Estimates for ideal, clean interfaces

compound & method & remark & result \\
\hline
RhSi (111) [P213]/Ho (0001) [P63/mmc] & ML-predicted r2SCAN+rVV10 & - & work of separation (WoS) 4.08 J/m^2 \\
P4/mmm BaNb4O6(001) on P63/mmc Pt2B(0001) & ML-predicted r2SCAN+rVV10 & - & work of separation (WoS) 1.79 J/m^2 \\
V (110) coating on ζ-Fe2N-type Mo2C (111) & ML-predicted r2SCAN+rVV10 & this method has passed no lab check, and failed one on pairs that react & interfacial cleavage energy 4.72 J/m^2 \\
CoPt (100) [P4/mmm]/TiO2 (101) [I41/amd] & ML-predicted r2SCAN+rVV10 & this method failed a lab check: work of separation & work of separation (WoS) 1.51 J/m^2 \\
ZrSi (010) [Cmcm]/Sm2O2S (01-11) [P-3m1] & ML-predicted r2SCAN+rVV10 & this method failed a lab check: work of separation & work of separation (WoS) 1.05 J/m^2 \\
R-3 CaSnF6(01-12) on P63/mmc MgMoN2(10-10) & ML-predicted r2SCAN+rVV10 & - & work of separation (WoS) 1.4 J/m^2 \\
YGe (111) [Cmcm]/Na4OI2 (001) [I4/mmm] & ML-predicted r2SCAN+rVV10 & this method failed a lab check: work of separation & work of separation (WoS) 0.42 J/m^2 \\
Ccce AuSn4(001) on Pmmn Cu3Al(100) & ML-predicted r2SCAN+rVV10 & - & work of separation (WoS) 1.68 J/m^2 \\
Y (0001) coating on rock salt-type MgO (110) & ML-predicted r2SCAN+rVV10 & this method failed a lab check: a work of adhesion's change between two substrates & interfacial cleavage energy 2.32 J/m^2 \\
Mo (111) [Im-3m]/CoGa3 (111) [P42/mnm] & ML-predicted r2SCAN+rVV10 & - & work of separation (WoS) 3.94 J/m^2 \\
Pd (100) [Fm-3m]/ZrAl3 (001) [I4/mmm] & ML-predicted r2SCAN+rVV10 & - & work of separation (WoS) 5.91 J/m^2 \\
Pb(111) on C(001) (diamond structure) & ML-predicted r2SCAN+rVV10 & this method failed its lab check & interfacial cleavage energy 1.35 J/m^2 \\